Estimates for ideal, clean interfaces

P4/mmm FePd(001) on R-3 Pd20Te7(11-20); surrogate r2SCAN+rVV10; work of separation: 3.45 J/m²
Nb<sub>2</sub>Se<sub>9</sub>(001) covered by Sn(110); surrogate r2SCAN+rVV10 (remark: this method failed a lab check: work of separation); work of separation: 0.69 J/m²
Fd-3m LiZn(111) on Fm-3m Cu(100); surrogate r2SCAN+rVV10; work of separation: 2.25 J/m²
AgIn<sub>5</sub>Se<sub>8</sub>(001) covered by Ge(110); surrogate r2SCAN+rVV10; work of separation: 0.54 J/m²
RbO(011) covered by tetragonal MoO<sub>2</sub>(101); surrogate r2SCAN+rVV10 (remark: this method failed a lab check: work of separation); work of separation: 0.57 J/m²
P6/mmm TaB2(10-12) on Immm CsS(011); surrogate r2SCAN+rVV10 (remark: this method failed a lab check: work of separation); work of separation: 1.42 J/m²
V<sub>3</sub>B<sub>4</sub>(001) covered by HoRh(100); surrogate r2SCAN+rVV10; work of separation: 4.71 J/m²
interface between La(001) and Ta-terminated Ta<sub>2</sub>B(001) (CuAl2 type); surrogate r2SCAN+rVV10 (remark: this method has passed no lab check, and failed one on pairs that react); work of separation: 2.46 J/m²